Machine-learning estimates, not calculations

film of P213 PdGa(111) on P6/mmm TiB2(0001)
functional: ML-predicted r2SCAN+rVV10
work of separation: 4.26 J/m2